| Crystal | Symmetry | Theory | Real refractive index (589 nm) |
|---|---|---|---|
| C3 F13 Ir1 O3 Sb2 | P-1 | ML-r²SCAN+rVV10 shifted to the HSE06 gap | 1.58 |
| Cs1 Sb1 Sn1 Te3 | P3m1 | ML-r²SCAN shifted to the HSE06 gap | 5.14 |
| K1 O4 U1 | P4/mmm | ML-r²SCAN shifted to the HSE06 gap | 2.10 |
| Ba1 Br4 K2 | Pbam | ML-r²SCAN shifted to the HSE06 gap with spin–orbit coupling | 1.71 |
| Ba1 Ca2 In2 P4 | Cm | ML-r²SCAN+rVV10 shifted to the HSE06 gap | 3.43 |
| NaCrPdS4 | P2 | ML-r²SCAN shifted to the HSE06 gap | 3.64 |
| Al1 O3 Sb1 | R-3c | ML-r²SCAN shifted to the HSE06 gap | 2.31 |
| C20H17ClO2 | P1 | ML-r²SCAN+rVV10 shifted to the HSE06 gap | 1.86 |
| Mo1 O3 | Pnma | ML-r²SCAN shifted to the HSE06 gap | 2.44 |
| Cu3TaTe2Se2 | Cmm2 | ML-r²SCAN+rVV10 shifted to the HSE06 gap | 3.28 |
| Co1 K1 O9 P3 | P-6c2 | ML-r²SCAN+U shifted to the HSE06 gap | 1.57 |
| Mn3 Po2 Te1 | Pmmn | ML-r²SCAN+rVV10 shifted to the HSE06 gap | 4.02 |
| Na1 O5 P1 Ti1 | Pnma | ML-r²SCAN shifted to the HSE06 gap | 1.85 |
| Al1 Cs3 H12 Mn1 Rb3 | P-1 | ML-r²SCAN shifted to the HSE06 gap | 1.75 |
| K2Mo2O7 | Cmce | ML-r²SCAN shifted to the HSE06 gap | 1.94 |
| ordered Rb₀.₇₅Li₀.₂₅Br | Cc | ML-r²SCAN+rVV10 shifted to the HSE06 gap | 1.65 |
| Mn4 O24 Sr5 Tl3 W4 | P1 | ML-r²SCAN+U shifted to the HSE06 gap | 2.45 |
| Br6 Ca1 Rb1 Tl1 | P-1 | ML-r²SCAN+rVV10 shifted to the HSE06 gap | 1.96 |
| H₁₇C₁₆I₃N₂O₈ | P2₁/c | ML-r²SCAN+rVV10 shifted to the HSE06 gap | 1.91 |
| As7 Au4 Ba8 Cs3 | I-4 | ML-r²SCAN+rVV10 shifted to the HSE06 gap | 3.67 |
| SrCd2F6 | P42/mnm | ML-r²SCAN shifted to the HSE06 gap | 1.47 |
| Ce2 S6 Zr1 | C2/m | ML-r²SCAN+rVV10 shifted to the HSE06 gap | 3.61 |
| Co1 Cu2 O14 Se1 Ti6 | Pmn2₁ | ML-r²SCAN+U shifted to the HSE06 gap | 2.45 |
| Be2 Te3 Zn1 | I-4m2 | ML-r²SCAN+rVV10 shifted to the HSE06 gap | 2.84 |